Estimates, from a fitted model

# ML-estimated energy gap [eV]; ML-estimated static dielectric constant; ML-estimated average atomic volume [Å³/atom]; ML-estimated heat of formation [eV per atom]
CaLi₂GeSe₄: 2.5 13 23 -1.24
Cs₀.₆₂Rb₀.₃₈SnI₃: 1.4 24 44 -1.00
SbIO: 2.3 30 25 -0.93
tetragonal SrCu₀.₉Ag₀.₁SF (P4/nmm): 3.0 12 17.1 -2.30
InAsO: 1.0 23 18.4 -0.99
LaCaCsTe₃: 2.5 11 40 -1.70
tetragonal CuGaS₁.₃₅Te₀.₆₅ (I4̄2d): 2.0 10 21 -0.61
In₁.₉₂Ga₀.₀₈Se₃: 1.8 13 28 -0.64
ScGaB₂O₆: 5.9 11 9.2 -2.92
GaRb₃As₂: 1.1 10 36 -0.57
Cd₀.₉₉₉₁V₀.₀₀₀₉Se: 1.8 10 28 -0.74
Rb₂Cr₀.₆Sb₀.₄AgBr₆: 1.8 10 33 -1.25
FeCdBrO₂: 2.1 12 17.0 -1.38
V₄Nb₂Y₂K₂O₁₉: 2.9 13 15.0 -2.83
Ge₀.₁Pb₀.₈Se₀.₉S₀.₂: 0.80 62 29 -0.45
CsTm₆AsPbS₁₃: 1.9 18 24 -1.76